Surrogate-model predictions

Within ML-HSE06, Ga-vacancy-assisted migration of Ga-site Li in zinc-blende GaSb (-1 charge state) is found to have a migration barrier of 1.55 eV. W(i) migration in β-Ga2O3 (+2 charge state) was studied in ML-HSE06, where its migration barrier equals 1.2 eV. Within surrogate r²SCAN, Pd(i) migration in bixbyite O3Y2 (+4 charge state) is found to have a migration barrier of 1.81 eV. B-vacancy-assisted migration of B-site Be in zinc-blende AsB (+2 charge state) was studied in surrogate r²SCAN, where its migration barrier equals 3.07 eV.